According to ML-r²SCAN, Zr<sub>3</sub>PtAu<sub>2</sub>Al<sub>3</sub> (P-62m) has a reflectance (550 nm) of 51.4 %. According to ML-r²SCAN+rVV10, AgAl<sub>5</sub>Te<sub>8</sub> (C2) has an estimated least direct gap slope with log volume of -0.28 eV. According to ML-r²SCAN, Hf<sub>5</sub>Sn<sub>2</sub>As<sub>2</sub> (Cmce) has an interband ε2 (0.75 eV) of 50.6. At the ML-r²SCAN level, V<sub>2</sub>Zn<sub>2</sub>GaCo<sub>9</sub>Ag (I-4m2) shows a lowest plasmon of 14.6 eV.